Machine-learning estimates, not calculations

NdSe (100) [Fm-3m]/TiSb2 (101) [I4/mcm] interface / surrogate r2SCAN+rVV10 / work of separation per unit area: 1.34 J/m²
Cmcm FeAl6(111) on P4/mmm NbIr(101) / surrogate r2SCAN+rVV10 / work of separation per unit area: 3.89 J/m²
TaSi2 (0001) [P6422]/BiTaO4 (010) [Pnna] interface / surrogate r2SCAN+rVV10 (remark: this method failed a lab check: work of separation) / work of separation per unit area: 1.1 J/m²
Nb2C (01−11) covered by CuPd (110) / surrogate r2SCAN+rVV10 (remark: this method has passed no lab check, and failed one on pairs that react) / interface separation energy: 3.6 J/m²
CuGaO2 (01-12) [R-3m]/CaWO4 (001) [I41/a] interface / surrogate r2SCAN+rVV10 / work of separation per unit area: 0.65 J/m²
TaSi2 (10-11) [P6422]/CdBr2 (0001) [P63mc] interface / surrogate r2SCAN+rVV10 (remark: this method failed a lab check: work of separation) / work of separation per unit area: 0.24 J/m²
Sb (0001) [R-3m]/Nb5N6 (0001) [P63/mcm] interface / surrogate r2SCAN+rVV10 / work of separation per unit area: 1.55 J/m²
SrBi2Ta2O9 (100) [Cmc21]/BaMoO4 (001) [I41/a] interface / surrogate r2SCAN+rVV10 / work of separation per unit area: 0.99 J/m²
Co (111) [Fm-3m]/Ti3AlC2 (0001) [P63/mmc] interface / surrogate r2SCAN+rVV10 / work of separation per unit area: 4.85 J/m²
Cd (10-11) [P63/mmc]/TbTe (100) [Fm-3m] interface / surrogate r2SCAN+rVV10 / work of separation per unit area: 0.93 J/m²
R3m NiS(11-20) on P-6m2 TaN(10-11) / surrogate r2SCAN+rVV10 / work of separation per unit area: 3.36 J/m²
Co2Si (001) [Pnma]/YbHg (100) [Pm-3m] interface / surrogate r2SCAN+rVV10 / work of separation per unit area: 3.19 J/m²
PaN (111) [Fm-3m]/Au (111) [Fm-3m] interface / surrogate r2SCAN+rVV10 / work of separation per unit area: 3.59 J/m²
Pm-3m YPt3(110) on Fddd TiSi2(001) / surrogate r2SCAN+rVV10 / work of separation per unit area: 4.67 J/m²
Pa (101) [I4/mmm]/SrPd5 (10-10) [P6/mmm] interface / surrogate r2SCAN+rVV10 / work of separation per unit area: 5.53 J/m²
I-42d CuInTe2(110) on Pca21 ZrO2(110) / surrogate r2SCAN+rVV10 / work of separation per unit area: 0.63 J/m²
K2Pt (110) [Fm-3m]/ZnS (110) [F-43m] interface / surrogate r2SCAN+rVV10 / work of separation per unit area: 0.82 J/m²
Pm-3m ScAl3(111) on Fm-3m VH2(111) / surrogate r2SCAN+rVV10 / work of separation per unit area: 2.41 J/m²
Nb3Te (111) [Pm-3n]/Co2AlSi2 (0001) [P-3m1] interface / surrogate r2SCAN+rVV10 / work of separation per unit area: 3.74 J/m²
Sr3V2O8 (01-12) [R-3m]/LaGaO3 (100) [Pnma] interface / surrogate r2SCAN+rVV10 / work of separation per unit area: 1.52 J/m²
F-43m ZrCoBi(110) on Fm-3m SnTe(100) / surrogate r2SCAN+rVV10 / work of separation per unit area: 1.38 J/m²
Immm V3B4(001) on Pm-3m LaAlO3(110) / surrogate r2SCAN+rVV10 (remark: this method failed a lab check: work of separation) / work of separation per unit area: 2.2 J/m²
GaGeTe (0001) [R-3m]/Mg3Sb2 (0001) [P-3m1] interface / surrogate r2SCAN+rVV10 / work of separation per unit area: 0.3 J/m²
Rb2HgO2 (001) [I4/mmm]/SrZn2P2 (10-11) [P-3m1] interface / surrogate r2SCAN+rVV10 / work of separation per unit area: 0.39 J/m²